formula & symmetry & method & electron band mass [m₀] \\
\hline
AlOBr & No. 59 & ML-r²SCAN+U+rVV10 & 0.36 \\
Zr2Ag2PtS10 & P1 & ML-r²SCAN+rVV10 & 1.23 \\
Tl2BaSe2 & R-3m & ML-r²SCAN+rVV10 & 0.49 \\
Ca(NH3)2Br2 & No. 12 & ML-r²SCAN+rVV10 & 0.41 \\
C10H3Cl6NO & No. 4 & ML-r²SCAN+rVV10 & 5.4 \\
Cs2RbNpO5 & Immm & ML-DFT (r2SCAN) & 23.6 \\
Na6Fe4Sb3TeS14 & No. 1 & ML-DFT (r2SCAN) & 8.3 \\
C13Li12IN3O4 & No. 9 & ML-r²SCAN+rVV10 & 4.0 \\